Li4Hf2Ti2Sn5O16 (Cm) by ML-r2SCAN+U → effective mass of holes in the c direction 1.4 m₀
tetragonal BaTiRhP2 (I-4m2, no. 119) by ML-DFT-r2SCAN → elastic stiffness constant C66 49 GPa